Estimates from a network trained on simulations for materials that may not exist (not first-principles results):

With ML-DFT-r2SCAN, we obtain for the (131) surface of TaMoB (Fmmm) a vacuum work function of 4.51 eV.

With ML-DFT-r2SCAN, we obtain for PdSb in contact with a-SiO$_{2}$ (remark: a learned potential made the glass; this method failed a lab check) a metal gate effective work function of 4.51 eV.

With ML-DFT-r2SCAN, we obtain for AcCuOS (P4/nmm, #129) (remark: without LO-TO splitting) a highest optical phonon frequency at Γ of 452 cm-1.

Calculations on Sr$_{2}$FeAsO$_{6}$ (C2/m, #12) with ML-DFT-r2SCAN yield a formation enthalpy of -2.33 eV atom⁻¹.

Calculations on Ta$_{6}$Ru$_{5}$Rh (C2/m, #12) with ML-DFT (LDA) yield a formation enthalpy of -0.36 eV atom⁻¹.

With ML-DFT-r2SCAN, we obtain for CuCoC (Pnma, #62) a formation enthalpy of 0.26 eV atom⁻¹.

With ML-DFT-r2SCAN, we obtain for MgRhCuIn (F$\bar{4}$3m, #216) a bulk resistivity at room temperature of 7.9 uOhm cm.

With ML-HSE06+SOC, we obtain for an Al$_{0.4375}$Ga$_{0.5625}$As$_{0.3125}$P$_{0.6875}$/GaAs$_{0.3125}$P$_{0.4375}$Sb$_{0.25}$ heterostructure, coherently strained to (110)-oriented GaAs (remark: this method failed a lab check) a VBO (first layer relative to the second layer) of -0.62 eV.

With ML-r2SCAN+rVV10, we obtain for In$_{32}$Sb$_{19}$Se$_{49}$ glass (remark: a learned potential made the glass) a formation energy of -0.42 eV atom⁻¹.

Calculations on AlN(0001) contacted by VPd$_{3}$ with ML-r2SCAN with HSE06 band edges (remark: this method failed a lab check) yield a Schottky barrier to the conduction band of 3.03 eV.

Calculations on the (101) surface plane of MgLa$_{4}$O$_{7}$ (C2, #5) with ML-DFT-r2SCAN yield an ionization potential (IP) of 5.03 eV.

Calculations on the (001) surface plane of BrClF$_{10}$ (P4$_{2}$/m, #84) with ML-DFT-r2SCAN yield an ionization potential (IP) of 9.48 eV.

With ML-DFT-r2SCAN, we obtain for AlAs(001) contacted by Pd$_{2}$Si an interface energy per unit area of 0.99 J m-2.

Calculations on the (130) surface of LuB3O6 (Ibam) (from the bulk band edges) with ML-DFT-HSE06 yield an ionization potential (IP) of 8.16 eV.

With ML-DFT-r2SCAN, we obtain for the (101) surface of TiZr4Zn5 (P4/mmm) a vacuum work function of 3.91 eV.

Calculations on Tb$_{10}$Mn$_{13}$C$_{18}$ (I$\bar{4}$3m, #217) with ML-DFT-r2SCAN yield a rigidity modulus of 100 GPa.

Calculations on an In$_{x}$Ga$_{1-x}$As (x = 0.5625)/CdS$_{1-x}$Se$_{x}$ (x = 0.5625) heterostructure, coherently strained to (001)-oriented GaSb with ML-HSE06+SOC (remark: this method failed a lab check) yield a VBO (first layer relative to the second layer) of 1.02 eV.

With ML-DFT-r2SCAN, we obtain for Al2SiO5 (Cmc21) an α$_{V}$/3 at room temperature of 1.6 10⁻⁶/K.

Calculations on the (001) surface plane of Fe$_{7}$Co$_{3}$In$_{10}$ (P2/m, #10) with ML-DFT-r2SCAN yield an E$_{surf}$ of 0.94 J m-2.

With ML-DFT-HSE06, we obtain for Li$_{3}$ZnIn$_{3}$Sn$_{3}$Hg$_{3}$S$_{16}$ (P4$_{1}$22, #91) a predicted band gap of 1.90 eV.

With ML-r2SCAN+rVV10, we obtain for C16H16BrNO2 (P-1) an incompressibility of 12.2 GPa.

Calculations on Nb4Fe2Bi17W3O47 (P1) with ML-r2SCAN+U yield an incompressibility of 71 GPa.

Calculations on Zr6Ti3Ga2Ni6Rh6 (Pmm2) with ML-DFT-r2SCAN yield an incompressibility of 179 GPa.

With ML-DFT-r2SCAN, we obtain for BaSrPAu (Cmcm, #63) a κ$_{L}$ (avg., isotopically pure, 300 K, r2SCAN-BTE) of 1.20 W/m·K.